ML-r²SCAN predicts that BaZn2Rh6O12 (#1) has an electron effective mass m* of 1.83 m_0.